{"formula": "amorphous 47.3SiO₂–18.9B₂O₃–16.2Na₂O–17.6ZrO₂ (mol%)", "xc": "ML-r²SCAN+rVV10", "remark": "a learned potential made the glass", "density [g/cc]": 2.64}
{"formula": "amorphous 98SiO₂–2Ta₂O₅ (mol%)", "xc": "ML-r²SCAN+rVV10", "remark": "a learned potential made the glass", "density [g/cc]": 2.41}
{"formula": "amorphous Sc66Hf15P19", "xc": "ML-r²SCAN", "remark": "a learned potential made the glass", "density [g/cc]": 4.82}
{"formula": "amorphous Te₀.₇₉Mg₀.₂₁O₀.₅₁₉N₀.₈₄₇", "xc": "ML-r²SCAN+rVV10", "remark": "a learned potential made the glass", "density [g/cc]": 4.78}
{"formula": "amorphous As₄₇Sn₂₉S₂₄", "xc": "ML-r²SCAN+rVV10", "remark": "a learned potential made the glass", "density [g/cc]": 4.95}
{"formula": "amorphous B₀.₆₆Si₀.₃₄O₀.₅₈₉N₀.₇₂", "xc": "ML-r²SCAN+rVV10", "remark": "a learned potential made the glass", "density [g/cc]": 2.25}
{"formula": "amorphous 26.8In₂O₃–31HfO₂–28.2SnO₂–14.1Al₂O₃ (mol%)", "xc": "ML-r²SCAN+rVV10", "remark": "a learned potential made the glass", "density [g/cc]": 6.85}
{"formula": "amorphous Si₀.₇₉Nb₀.₂₁O₀.₂₈₅N₁.₂₁₄", "xc": "ML-r²SCAN+rVV10", "remark": "a learned potential made the glass", "density [g/cc]": 3.57}
{"formula": "amorphous 68Sc₂O₃–32La₂O₃ (mol%)", "xc": "ML-r²SCAN+rVV10", "remark": "a learned potential made the glass", "density [g/cc]": 4.85}
{"formula": "amorphous 30.7Ta₂O₅–35.3BaO–34HfO₂ (mol%)", "xc": "ML-r²SCAN+rVV10", "remark": "a learned potential made the glass", "density [g/cc]": 7.43}
{"formula": "amorphous Si₈₂Nb₁₈", "xc": "ML-r²SCAN", "remark": "a learned potential made the glass", "density [g/cc]": 4.46}
{"formula": "amorphous Zr₀.₄Hf₀.₃₈Sr₀.₂₂O₀.₇₂₉N₀.₇₀₁", "xc": "ML-r²SCAN+rVV10", "remark": "a learned potential made the glass", "density [g/cc]": 6.78}
{"formula": "amorphous 35.1Al₂O₃–45.9SiO₂–18.9PbO (mol%)", "xc": "ML-r²SCAN+rVV10", "remark": "a learned potential made the glass", "density [g/cc]": 3.64}
{"formula": "amorphous 38ZnO–22WO₃–22SiO₂–18GeO₂ (mol%)", "xc": "ML-r²SCAN+rVV10", "remark": "a learned potential made the glass", "density [g/cc]": 4.75}
{"formula": "amorphous Ge₁₀As₃Te₆₀Se₂₇", "xc": "ML-r²SCAN+rVV10", "remark": "a learned potential made the glass", "density [g/cc]": 5.21}
{"formula": "amorphous 53.7ZrO₂–14.3Al₂O₃–17.1MgO–14.9SrO (mol%)", "xc": "ML-r²SCAN+rVV10", "remark": "a learned potential made the glass", "density [g/cc]": 4.51}
{"formula": "amorphous 79SrO–21BaO (mol%)", "xc": "ML-r²SCAN+rVV10", "remark": "a learned potential made the glass", "density [g/cc]": 4.64}
{"formula": "amorphous 48.8ZnO–34.9SnO₂–11.6Al₂O₃–4.7Ga₂O₃ (mol%)", "xc": "ML-r²SCAN+rVV10", "remark": "a learned potential made the glass", "density [g/cc]": 5.52}
{"formula": "amorphous 83.2ZrO₂–11.6TiO₂–5.3Al₂O₃ (mol%)", "xc": "ML-r²SCAN+rVV10", "remark": "a learned potential made the glass", "density [g/cc]": 5.18}
{"formula": "amorphous Ni58Ti18Ta18N6", "xc": "ML-r²SCAN", "remark": "a learned potential made the glass", "density [g/cc]": 9.99}
{"formula": "amorphous 88.7Ga₂O₃–11.3WO₃ (mol%)", "xc": "ML-r²SCAN+rVV10", "remark": "a learned potential made the glass", "density [g/cc]": 5.37}
{"formula": "amorphous Sb₂₆Si₈Te₅₇Se₉", "xc": "ML-r²SCAN+rVV10", "remark": "a learned potential made the glass", "density [g/cc]": 5.38}
{"formula": "amorphous Al26Ca17Se26S31", "xc": "ML-r²SCAN+rVV10", "remark": "a learned potential made the glass", "density [g/cc]": 3.18}
{"formula": "amorphous 57ZnO–28GeO₂–15SnO₂ (mol%)", "xc": "ML-r²SCAN+rVV10", "remark": "a learned potential made the glass", "density [g/cc]": 5.42}